Machine-learning estimates, not calculations

K$_{2}$PtS$_{2}$ (011) [Immm] on top of MgBr$_{2}$ (0001) [P$\bar{3}$m1] / ML-r2SCAN+rVV10 / work of separation per unit area 0.23 J m-2
TaMoN (001) [P4/nmm] on top of Cu$_{2}$HgSiS$_{4}$ (010) [Pmn2$_{1}$] / ML-r2SCAN+rVV10 (remark: this method failed a lab check: work of separation) / work of separation per unit area 1.15 J m-2
LaSn$_{3}$ (110) [Pm$\bar{3}$m] on top of BaTiO$_{3}$ (100) [P4mm] / ML-r2SCAN+rVV10 (remark: this method failed a lab check: work of separation) / work of separation per unit area 1.41 J m-2
RbPrSe$_{2}$ (10$\bar{1}$1) [R$\bar{3}$m] on top of TlBiTe$_{2}$ (0001) [R$\bar{3}$m] / ML-r2SCAN+rVV10 / work of separation per unit area 0.36 J m-2
Cu(111) on Al-ended Ti2AlN(0001) (211 MAX structure) / ML-r2SCAN+rVV10 (remark: this method has passed no lab check, and failed one on pairs that react) / interface separation energy 3.3 J m-2
LiTaO$_{3}$ (10$\bar{1}$0)–Ce (111) interface / ML-r2SCAN+rVV10 (remark: this method failed a lab check: a work of adhesion's change between two substrates) / interface separation energy 1.86 J m-2
VTc (110) [Pm$\bar{3}$m] on top of ScB$_{12}$ (110) [Fm$\bar{3}$m] / ML-r2SCAN+rVV10 / work of separation per unit area 5.43 J m-2
Pt (111) [Fm$\bar{3}$m] on top of K$_{2}$S (111) [Fm$\bar{3}$m] / ML-r2SCAN+rVV10 (remark: this method failed a lab check: work of separation) / work of separation per unit area 0.65 J m-2